Estimated by a model fitted to DFT

compound & functional & remark & work of separation [J/m²] \\
\hline
Ta(110) on IrO2(100) (rutile structure) & ML-r2SCAN+rVV10 & this method has passed no lab check, and failed one on pairs that react & 5.5 \\